Output of a DFT surrogate for known or invented materials:

We ran ML-r2SCAN on Ca6Pb2Sb (Immm, #71) and found that its imaginary part of the interband dielectric function at 2 eV is 14.7.